{"formula": "HgCs4Se3", "sg": "No. 63", "xc": "ML-r2SCAN", "r2SCAN-calculated ε_inf": 3.84}
{"formula": "non-crystalline Si0.84La0.16OxNy (N/(N+O) = 0.22)", "xc": "ML-r2SCAN", "remark": "a learned potential made the glass", "E_form [eV/atom]": -2.57}
{"formula": "In3PdMg6", "sg": "No. 11", "xc": "ML-r2SCAN", "bare plasma frequency ωpl [eV]": 5.29}
{"formula": "IrPtBe4", "sg": "F222", "xc": "ML-r2SCAN", "E_f [eV/atom]": -0.62}
{"formula": "BaBiScTiTe6", "sg": "Pc", "xc": "ML-HSEsol", "remark": "without LO-TO splitting", "highest Γ-point phonon frequency [1/cm]": 254}
{"formula": "W2Ru6Mo8Ta3 (100)", "sg": "No. 129", "xc": "an ML model of the study of adsorption in HSE06 (starting from r2SCAN's structures)", "adsorption energy E_ads of OH calculated with the HSE06 hybrid functional [eV]": -1.58}
{"formula": "Fe2UGe2 (107)", "sg": "No. 139", "xc": "ML-r2SCAN", "work function φ [eV]": 4.00}
{"formula": "TiCO3", "sg": "P21", "case": "(001) surface", "xc": "ML-r2SCAN+rVV10", "work function φ [eV]": 4.82}
{"formula": "Cr on AlGaAs2(001)", "xc": "ML-r2SCAN", "interface energy [J m-2]": 1.75}
{"formula": "La0.5Y0.5Al0.25In0.75O3/La0.5Y0.5Sc0.5In0.5O3 heterojunction (substrate: Ba0.5Sr0.5Hf0.25Sn0.75O3(001))", "xc": "an ML model of a dielectric-dependent hybrid + spin-orbit coupling", "remark": "this method failed a lab check", "barrier height for holes going from La0.5Y0.5Al0.25In0.75O3 to La0.5Y0.5Sc0.5In0.5O3 [eV]": 0.10}
{"formula": "Ni5Cu2Li3Sb3P4O26", "sg": "No. 2", "xc": "ML-r2SCAN+U", "elastic shear modulus [GPa]": 59}
{"formula": "Mg5P3Br", "sg": "No. 31", "xc": "ML-r2SCAN", "E_f [eV/atom]": -0.89}
{"formula": "Mn2CoSb", "sg": "Imm2", "xc": "ML-r2SCAN", "bare plasma frequency ωpl [eV]": 2.49}
{"formula": "CaSiAs2", "sg": "Fdd2", "xc": "ML-r2SCAN+rVV10", "bulk modulus [GPa]": 53}
{"formula": "Na4GeO4", "sg": "No. 2", "xc": "ML-r2SCAN", "conduction-band effective mass [m_0]": 0.44}
{"formula": "MgSe1−xTex (x = 0.9375)/CdSe1−xTex (x = 0.875) heterojunction (substrate: InSb(110))", "xc": "ML-HSE06 + spin-orbit coupling", "remark": "this method failed a lab check", "barrier height for holes going from MgSe0.0625Te0.9375 to CdSe0.125Te0.875 [eV]": -0.64}
{"formula": "Co3Si in contact with HfSiO4", "xc": "ML-r2SCAN", "remark": "a learned potential made the glass", "W_sep (unrelaxed) [J m-2]": 0.96}
{"formula": "Pt3Y2Si2 (010)", "sg": "No. 55", "xc": "ML-r2SCAN", "surface energy γ [J m-2]": 1.70}
{"formula": "non-crystalline As21Ge58Se21", "xc": "ML-HSE06", "remark": "a learned potential made the glass", "predicted Eg (without band tails) [eV]": 1.54}
{"formula": "non-crystalline As21P26Se53", "xc": "ML-r2SCAN with HSE06's shift", "remark": "a learned potential made the glass; this method failed a lab check", "predicted Tauc optical gap [eV]": 1.56}
{"formula": "Hf2N2Se (0001)", "sg": "No. 164", "xc": "ML-r2SCAN+rVV10", "valence band maximum below the vacuum level [eV]": 6.52}
{"formula": "TlTiNaGeO6 (010)", "sg": "No. 31", "xc": "ML-r2SCAN+rVV10", "valence band maximum below the vacuum level [eV]": 7.03}
{"formula": "Nb3Te4", "sg": "No. 176", "xc": "ML-r2SCAN+rVV10", "elastic shear modulus [GPa]": 40.3}
{"formula": "cubic AlSb (111)B/fcc Cu (111) interface", "xc": "ML-r2SCAN+rVV10", "remark": "this method failed a lab check", "work of separation [J m-2]": 1.98}
{"formula": "Mo in contact with F-terminated diamond (111)", "xc": "ML-r2SCAN", "interface energy [J m-2]": -2.53}
{"formula": "NbBa7Si2N9", "sg": "No. 11", "xc": "ML-r2SCAN", "predicted energy band gap [eV]": 1.78}
{"formula": "Sr3CoC3N3", "sg": "No. 176", "case": "Sr vacancy migration, ion charge: 2, path: the easiest", "xc": "ML-r2SCAN on a learned potential's paths", "migration barrier [eV]": 1.33}
{"formula": "Cr5Si3 (213)", "sg": "No. 140", "xc": "ML-LDA", "work function φ [eV]": 4.80}
{"formula": "TaOSe", "sg": "No. 164", "xc": "ML-r2SCAN+D4", "bulk modulus [GPa]": 58}
{"formula": "Bi10Cu11Sb2S23", "sg": "Pm", "case": "(001) surface", "xc": "an ML model of the study of adsorption in HSE06 (starting from r2SCAN's structures)", "HSE06 adsorption energy of S [eV]": 0.04}
{"formula": "film of cubic RbI (100) on rhombohedral SbI3 (10-11)", "xc": "ML-r2SCAN+rVV10 with HSE06 band edges", "barrier height for holes going from RbI to SbI3 [eV]": -0.17}
{"formula": "CdTa in contact with SiO2", "xc": "ML-r2SCAN", "remark": "a learned potential made the glass", "W_sep (unrelaxed) [J m-2]": 0.33}